Estimated by a model fitted to DFT

Within estimated r²SCAN+rVV10, Pa-3 PdAs2(110) on Fm-3m Al(110) is found to have an ideal work of separation (W<sub>sep</sub>) of 1.92 J m⁻².
fcc Cu(110) on top of pyrochlore La<sub>2</sub>Zr<sub>2</sub>O<sub>7</sub>(110) was studied in estimated r²SCAN+rVV10 (remark: this method failed a lab check: work of separation), where its ideal work of separation (W<sub>sep</sub>) equals 0.89 J m⁻².
Within estimated r²SCAN+rVV10, A15 Nb<sub>3</sub>Au(111) on top of wurtz-stannite Cu<sub>2</sub>ZnSiS<sub>4</sub>(010) (remark: this method failed a lab check: work of separation) is found to have an ideal work of separation (W<sub>sep</sub>) of 2.09 J m⁻².
hcp Tl(0001) on top of fcc Pb(100) was studied in estimated r²SCAN+rVV10, where its ideal work of separation (W<sub>sep</sub>) equals 0.85 J m⁻².
Within estimated r²SCAN+rVV10, fcc Ag(100) on top of hexagonal Ru(10-10) is found to have an ideal work of separation (W<sub>sep</sub>) of 2.88 J m⁻².
Fm-3m MgO(100) on Fm-3m HgF2(100) was studied in estimated r²SCAN+rVV10, where its ideal work of separation (W<sub>sep</sub>) equals 1.22 J m⁻².
Cmcm SrSn(010) on P63/mmc WB2(0001) was studied in estimated r²SCAN+rVV10, where its ideal work of separation (W<sub>sep</sub>) equals 1.92 J m⁻².
Ag(111) on NiSi(210) (MnP structure) was studied in estimated r²SCAN+rVV10 (remark: this method has passed no lab check, and failed one on pairs that react), where its separation work equals 2.2 J m⁻².
Within estimated r²SCAN+rVV10, RuAl(110) on Sr-ended SrZrO3(010) (orthorhombic perovskite structure) (remark: this method failed a lab check: a work of adhesion's change between two substrates) is found to have a separation work of 0.99 J m⁻².
bcc Cs(110) on top of cubic CoAl(110) was studied in estimated r²SCAN+rVV10, where its ideal work of separation (W<sub>sep</sub>) equals 0.89 J m⁻².
C2/m Y2Si2O7(110) on P4/nmm ThOTe(001) was studied in estimated r²SCAN+rVV10, where its ideal work of separation (W<sub>sep</sub>) equals 0.36 J m⁻².
Within estimated r²SCAN+rVV10, tetragonal TiAl<sub>3</sub>(001) on top of orthorhombic Y<sub>4</sub>C<sub>5</sub>(010) is found to have an ideal work of separation (W<sub>sep</sub>) of 3.43 J m⁻².
Within estimated r²SCAN+rVV10, Cmmm BiTi8O7(010) on P-3m1 Sb2Te(0001) is found to have an ideal work of separation (W<sub>sep</sub>) of 0.61 J m⁻².
cubic YIr<sub>2</sub>(100) on top of bcc Mo(110) was studied in estimated r²SCAN+rVV10, where its ideal work of separation (W<sub>sep</sub>) equals 4.51 J m⁻².
Be(0001) deposited on rutile-type RuO<sub>2</sub>(110) was studied in estimated r²SCAN+rVV10 (remark: this method has passed no lab check, and failed one on pairs that react), where its separation work equals 3.87 J m⁻².
Within estimated r²SCAN+rVV10, cubic Co<sub>2</sub>MnSi(111) on top of cubic Ca(100) is found to have an ideal work of separation (W<sub>sep</sub>) of 2.77 J m⁻².